These calculated values have been blurred a little, so none is exact.

Turning to Ga on Mg's site next to Ga on Mg's site in MgO (Fm-3m), the approximate DFT-r2SCAN metastable (0/-) level relative to the valence band maximum amounts to about 5.2 eV.
According to approximate r²SCAN+rVV10 with HSE06 band edges, the VBO (Bi2Te3 − SrZnF4) for R-3m Bi2Te3(0001) on I41/a SrZnF4(001) equals about 3.92 eV.
For a system consisting of diffusion of the Co_{Ta}-V_{Ta} complex in bcc Ta, the approximate DFT-r2SCAN single-vacancy formation energy is 2.9 eV.
For interstitial chlorine (Cl_{i}) diffusion in zinc-blende BN (singly positive), approximate DFT-HSE06 gives the migration barrier for 3D percolation as 2.33 eV.
For reference, the approximate DFT-HSE06 (5-/6-) level's depth below the conduction band minimum for the (Ta_{Hf}–Mg_{Hf}) defect complex in ferroelectric orthorhombic HfO2 (remark: some electrons of Mg_Hf–Ta_Hf(-5) may be the host's own; Mg_Hf–Ta_Hf(-5) may not be converged; some electrons of Mg_Hf–Ta_Hf(-6) may be the host's own; Mg_Hf–Ta_Hf(-6) may not be converged) is 0.01 eV.
Going by approximate DFT-HSE06, the binding energy of the complex (positive = bound) for neutral defects for Mg on Ga's site next to Si on As's site in zinc-blende GaAs (F-43m) should be about -0.23 eV.
In the case of the Si0.5Ge0.5/amorphous Ti0.50(Si,Ge)0.50 contact (sample 21) with Ge replaced by Sb at site 2 of layer 1 (nearest neighbours: 1 Ti, 3 Ge), the segregation energy E_seg from the bulk from approximate r²SCAN (VASP, relaxed, spin orbit: False) is about -1.15 eV.
The predicted (-/2-) level relative to the valence band maximum for O on Se's site next to a vacancy of W in 2H-WSe2 (P63/mmc), using approximate DFT-r2SCAN, is about 1.18 eV.
For reference, the approximate DFT-r2SCAN maximum saddle-point energy of jumps in which the solute moves for diffusion of the B_{Si}-V_{Si} complex in orthorhombic NiSi is 0.27 eV.
For B for Si in plane 2 (site 2, with 1 Ti and 4 Si as neighbours) at a contact of amorphous Ti0.50Si0.50 on Si, sample 26, we find the approximate r²SCAN (VASP, relaxed) segregation energy E_seg from the bulk to be about -0.9 eV.
System: Ta migration by the vacancy mechanism in TiO2 (I41/amd, anatase, on Ti's site, paired with a vacancy of Ti, charge -3) (remark: The r2SCAN search in 96 sites also met a path whose top is at only about 2.3 eV); functional: approximate DFT-r2SCAN; migration barrier along [1 0 0]: about 2.60 eV.
The short answer is that the approximate DFT-r2SCAN (2+/+) level relative to the valence band maximum for C on O's site next to N on O's site in α-Al2O3 (R-3c) is 2.5 eV.
The binding energy of the complex (positive = bound) for Hf_{Al}⁺ + Zr_{Al}⁺ ⇌ (Hf_{Al}–Zr_{Al})²⁺ obtained with approximate DFT-HSE06 for the (Zr_{Al}–Hf_{Al}) defect complex in α-Al2O3 is about -0.22 eV.
Evaluating the bulk-to-interface segregation energy ΔE_seg (In0.5Al0.5P bulk reference) for Ge_Al, Ge_Ga or Ge_In at the In0.5Al0.5P/In0.5Ga0.5P(001) interface (1.55×10¹⁴/cm²) with approximate DFT-HSE06 gives about 0.0 eV.
We report the approximate r²SCAN (VASP, on a learned potential's structure, cutoff ev: 450, mesh ang: 32) segregation energy per defect for Cu Σ27(115) GB + vacancy (loose site) + vacancy (tight site) as about -1.20 eV.
We report the approximate DFT-HSE06 (0/-) level relative to the valence band maximum for the (Sr_{Hf}–La_{Zr}) defect complex in ordered Hf0.5Zr0.5O2 (Pc, ordered alloy structure) as 0.68 eV.
